Machine-learning estimates, not calculations

Compound & Theory & Remark & Work of separation [J/m²] \\
\hline
I4/mcm Mo5Si3(110) on I4/mmm TiGa3(101) & surrogate r²SCAN+rVV10 & - & 3.4 \\
film of NdZn (100) on PbSe (111) & surrogate r²SCAN+rVV10 & this method failed a lab check: work of separation & 1.9 \\
film of K (111) on Ti2O (0001) & surrogate r²SCAN+rVV10 & - & 1.3 \\
film of monoclinic MoO2 (100) on ThNi2 (10-11) & surrogate r²SCAN+rVV10 & - & 2.2 \\
film of W2C (010) on Ti3AlC (110) & surrogate r²SCAN+rVV10 & - & 5.1 \\
film of Pd (110) on Ru (10-10) & surrogate r²SCAN+rVV10 & - & 4.1 \\
Cmcm CaTi2O4(001) on Cmcm NiB(010) & surrogate r²SCAN+rVV10 & - & 1.9 \\
film of LaPd3 (100) on CuAlTe2 (110) & surrogate r²SCAN+rVV10 & this method failed a lab check: work of separation & 1.9 \\
film of ErAs (100) on ErSb (100) & surrogate r²SCAN+rVV10 & - & 0.9 \\
film of RbNdSe2 (10-14) on Si2N2O (010) & surrogate r²SCAN+rVV10 & - & 1.6 \\
film of SrHg (100) on TmIn3 (100) & surrogate r²SCAN+rVV10 & - & 1.6 \\
Fd-3m C(100) on Pa-3 RuS2(100) & surrogate r²SCAN+rVV10 & - & 3.3 \\
film of TiSe (10-10) on RbSmO2 (10-11) & surrogate r²SCAN+rVV10 & this method failed a lab check: work of separation & 0.5 \\
CuAu (101)/HfSiO4 (100) & surrogate r²SCAN+rVV10 & this method failed a lab check: a work of adhesion's change between two substrates & 0.7 \\
P63/mmc InSe(0001) on P-31m CdAs2O6(10-10) & surrogate r²SCAN+rVV10 & - & 0.3 \\
Ba (110)/NiSi (210) & surrogate r²SCAN+rVV10 & this method has passed no lab check, and failed one on pairs that react & 2.3 \\
film of HfH2 (101) on Pt2Ge3 (001) & surrogate r²SCAN+rVV10 & - & 2.4 \\
I4/mmm NbGa3(101) on P63/mmc MoSe2(0001) & surrogate r²SCAN+rVV10 & this method failed a lab check: work of separation & 0.5 \\
film of RhF3 (01-12) on TiS3 (001) & surrogate r²SCAN+rVV10 & - & 0.5 \\
film of Ni2Si (001) on BeSiN2 (010) & surrogate r²SCAN+rVV10 & this method failed a lab check: work of separation & 2 \\
I41/amd Mo2N(001) on P6/mmm VB2(10-12) & surrogate r²SCAN+rVV10 & - & 4.9 \\
Cmc21 Ge2ON2(110) on Pnma GeSe(001) & surrogate r²SCAN+rVV10 & - & 0.9 \\
film of Ra (110) on rhombohedral LaAlO3 (10-14) & surrogate r²SCAN+rVV10 & this method failed a lab check: work of separation & 0.9 \\
Fddd Ag2SeO4(011) on Pn-3m Cu2O(110) & surrogate r²SCAN+rVV10 & - & 1.5 \\
film of Cu2HgSiS4 (010) on Cs2HgO2 (101) & surrogate r²SCAN+rVV10 & - & 0.2 \\
Pm-3m Sc3InN(110) on P-4m2 InGaSb2(112) [zincblende (110)] & surrogate r²SCAN+rVV10 & this method failed a lab check: work of separation & 2 \\
film of TiB (001) on hexagonal NbN (10-12) & surrogate r²SCAN+rVV10 & - & 6.2 \\
Ba (110)/Sn-terminated CaSnO3 (010) & surrogate r²SCAN+rVV10 & this method failed a lab check: a work of adhesion's change between two substrates & 3.1 \\
film of ScSi (010) on LaZn5 (10-10) & surrogate r²SCAN+rVV10 & - & 2.3 \\
film of HoTl (111) on SnTe (111) & surrogate r²SCAN+rVV10 & this method failed a lab check: work of separation & 1.9 \\
P-3m1 ZrTe2(0001) on Pmn21 AgCd2GaS4(010) & surrogate r²SCAN+rVV10 & this method failed a lab check: work of separation & 0.4 \\
film of AcCl3 (10-10) on CaSb2O6 (11-20) & surrogate r²SCAN+rVV10 & - & 0.8 \\